Estimates for ideal, clean interfaces

With ML-predicted r2SCAN+rVV10, we obtain for Pm-3n Mo3Si(100) on P213 RuSi(110) (remark: this method failed a lab check: work of separation) a work of interfacial separation of 4.54 J/m^2. Calculations on Pbam Ti9Se2(010) on Pnnm OsP2(010) with ML-predicted r2SCAN+rVV10 (remark: this method failed a lab check: work of separation) yield a work of interfacial separation of 2.5 J/m^2. With ML-predicted r2SCAN+rVV10, we obtain for Cu$_{2}$ZnSnS$_{4}$(100) (I$\bar{4}$) with a Nb$_{2}$GaC(0001) (P6$_{3}$/mmc) overlayer (remark: this method failed a lab check: work of separation) a work of interfacial separation of 3.16 J/m^2. Calculations on monoclinic HfTe3(001) on rhombohedral BaSnF6(01-12) with ML-predicted r2SCAN+rVV10 (remark: this method failed a lab check: work of separation) yield a work of interfacial separation of 0.23 J/m^2.